# Output of a DFT surrogate for possibly hypothetical materials (not first-principles results)

ML-r²SCAN, against HSE06's band edges run on Y2Ba3O6 [I4/mmm], Co interstitial defect (Co_i) finished: ionization energy of the deepest defect level, measured from the nearer band edge = 1.70 eV